SiOF2 (space group P2/m)
functional: ML-r2SCAN+rVV10 shifted to the HSE06 gap
theoretical maximum power conversion efficiency of a 0.5 μm thick solar cell from direct absorption: 0.0 %